At the ML-r2SCAN level, Ru₂PbB₂ (space group Fddd) shows a plasma energy of 2.3 eV.